Nd0.6Nb0.4O1.9/InGaSb2 / ML-r2SCAN with hybrid band edges (remark: a learned potential made the glass; this method failed a lab check; 4f levels left out) / ΔE_c (Nd0.6Nb0.4O1.9 relative to InGaSb2) 2.35 eV
B0.9Ga0.1O1.5/monolayer MoS2 / ML-r2SCAN with hybrid band edges (remark: a learned potential made the glass; this method failed a lab check) / ΔE_c (B0.9Ga0.1O1.5 relative to MoS2) 3.14 eV
amorphous Si0.8P0.2O2.1 on GaAs / ML-r2SCAN with hybrid band edges (remark: a learned potential made the glass; this method failed a lab check) / ΔE_c (Si0.8P0.2O2.1 relative to GaAs) 3.80 eV
amorphous Tb2O3 on Ge / ML-r2SCAN with hybrid band edges (remark: a learned potential made the glass; this method failed a lab check; 4f levels left out) / ΔE_c (Tb2O3 relative to Ge) 2.35 eV
Zr0.8Hf0.2O1.45N0.36/monolayer MoS2 / ML-r2SCAN with hybrid band edges (remark: a learned potential made the glass; this method failed a lab check) / ΔE_c (Zr0.8Hf0.2O1.45N0.36 relative to MoS2) 1.65 eV
Dy0.8La0.2O1.5/GaN / ML-r2SCAN with hybrid band edges (remark: a learned potential made the glass; this method failed a lab check; 4f levels left out) / ΔE_c (Dy0.8La0.2O1.5 relative to GaN) 1.39 eV
Si0.6Al0.4O1.8/GaP / ML-r2SCAN with hybrid band edges (remark: a learned potential made the glass; this method failed a lab check) / ΔE_c (Si0.6Al0.4O1.8 relative to GaP) 3.01 eV
Hf0.5Sc0.5O1.5N0.17/4H-SiC / ML-r2SCAN with hybrid band edges (remark: a learned potential made the glass; this method failed a lab check) / ΔE_c (Hf0.5Sc0.5O1.5N0.17 relative to 4H-SiC) 0.49 eV
Ti0.6Si0.4O2/4H-SiC / ML-r2SCAN with hybrid band edges (remark: a learned potential made the glass; this method failed a lab check) / ΔE_c (Ti0.6Si0.4O2 relative to 4H-SiC) 0.41 eV
Si0.6Hf0.4O1.45N0.36/4H-SiC / ML-r2SCAN with hybrid band edges (remark: a learned potential made the glass; this method failed a lab check) / ΔE_c (Si0.6Hf0.4O1.45N0.36 relative to 4H-SiC) 1.61 eV
Sr0.8Si0.2O1.2/InGaAs2 / ML-r2SCAN with hybrid band edges (remark: a learned potential made the glass; this method failed a lab check) / ΔE_c (Sr0.8Si0.2O1.2 relative to InGaAs2) 2.46 eV
Zn0.9Ge0.1O1.1/GaN / ML-r2SCAN with hybrid band edges (remark: a learned potential made the glass; this method failed a lab check) / ΔE_c (Zn0.9Ge0.1O1.1 relative to GaN) -0.42 eV
Si0.8Sr0.2O1.8/Si / ML-r2SCAN with hybrid band edges (remark: a learned potential made the glass; this method failed a lab check) / ΔE_c (Si0.8Sr0.2O1.8 relative to Si) 2.44 eV
ScO1.09N0.27/4H-SiC / ML-r2SCAN with hybrid band edges (remark: a learned potential made the glass; this method failed a lab check) / ΔE_c (Sc1O1.09N0.27 relative to 4H-SiC) 0.17 eV
Y0.9Si0.1O1.55/SiGe3 / ML-r2SCAN with hybrid band edges (remark: a learned potential made the glass; this method failed a lab check) / ΔE_c (Y0.9Si0.1O1.55 relative to SiGe3) 2.41 eV
Tb2Ti2O7/monolayer WS2 / ML-r2SCAN with hybrid band edges (remark: a learned potential made the glass; this method failed a lab check; 4f levels left out) / ΔE_c (Tb2Ti2O7 relative to WS2) 1.71 eV
amorphous P0.9As0.1O2.14N0.24 on monolayer WSe2 / ML-r2SCAN with hybrid band edges (remark: a learned potential made the glass; this method failed a lab check) / ΔE_c (P0.9As0.1O2.14N0.24 relative to WSe2) 1.73 eV
amorphous B1O1.29N0.14 on Ga2AsSb / ML-r2SCAN with hybrid band edges (remark: a learned potential made the glass; this method failed a lab check) / ΔE_c (B1O1.29N0.14 relative to Ga2AsSb) 4.40 eV
amorphous P0.8Dy0.2O1.67N0.42 on monolayer MoSe2 / ML-r2SCAN with hybrid band edges (remark: a learned potential made the glass; this method failed a lab check; 4f levels left out) / ΔE_c (P0.8Dy0.2O1.67N0.42 relative to MoSe2) 2.68 eV
amorphous Ba0.9Hf0.1S1.1 on 4H-SiC / ML-r2SCAN with hybrid band edges (remark: a learned potential made the glass; this method failed a lab check) / ΔE_c (Ba0.9Hf0.1S1.1 relative to 4H-SiC) -0.07 eV
Hf0.7Zr0.3O1.45N0.36/Ga2AsSb / ML-r2SCAN with hybrid band edges (remark: a learned potential made the glass; this method failed a lab check) / ΔE_c (Hf0.7Zr0.3O1.45N0.36 relative to Ga2AsSb) 1.87 eV
Ta0.9Ge0.1O2.45/SiGe / ML-r2SCAN with hybrid band edges (remark: a learned potential made the glass; this method failed a lab check) / ΔE_c (Ta0.9Ge0.1O2.45 relative to SiGe) 0.99 eV
Hf0.8Sn0.2O2/4H-SiC / ML-r2SCAN with hybrid band edges (remark: a learned potential made the glass; this method failed a lab check) / ΔE_c (Hf0.8Sn0.2O2 relative to 4H-SiC) 0.12 eV
Si0.6Sn0.4O2/4H-SiC / ML-r2SCAN with hybrid band edges (remark: a learned potential made the glass; this method failed a lab check) / ΔE_c (Si0.6Sn0.4O2 relative to 4H-SiC) -0.07 eV
Al0.8Zn0.2O1.4/InGaAs2 / ML-r2SCAN with hybrid band edges (remark: a learned potential made the glass; this method failed a lab check) / ΔE_c (Al0.8Zn0.2O1.4 relative to InGaAs2) 2.43 eV
Si0.8Nb0.2B1.8N0.2/GaN / ML-r2SCAN with hybrid band edges (remark: a learned potential made the glass; this method failed a lab check) / ΔE_c (Si0.8Nb0.2B1.8N0.2 relative to GaN) 0.88 eV
SiO2/InGaSb2 / ML-r2SCAN with hybrid band edges (remark: a learned potential made the glass; this method failed a lab check) / ΔE_c (SiO2 relative to InGaSb2) 4.48 eV
Ba0.7P0.3O1.15/GaN / ML-r2SCAN with hybrid band edges (remark: a learned potential made the glass; this method failed a lab check) / ΔE_c (Ba0.7P0.3O1.15 relative to GaN) 1.67 eV
In0.9Tm0.1O1.5/GaN / ML-r2SCAN with hybrid band edges (remark: a learned potential made the glass; this method failed a lab check; 4f levels left out) / ΔE_c (In0.9Tm0.1O1.5 relative to GaN) -1.49 eV
Hf0.9Zr0.1O2/InAs / ML-r2SCAN with hybrid band edges (remark: a learned potential made the glass; this method failed a lab check) / ΔE_c (Hf0.9Zr0.1O2 relative to InAs) 3.34 eV
amorphous MgPdO3 on GaN / ML-r2SCAN with hybrid band edges (remark: a learned potential made the glass; this method failed a lab check) / ΔE_c (MgPdO3 relative to GaN) 0.32 eV
Ge0.6Lu0.4O1.8/Si / ML-r2SCAN with hybrid band edges (remark: a learned potential made the glass; this method failed a lab check) / ΔE_c (Ge0.6Lu0.4O1.8 relative to Si) 0.77 eV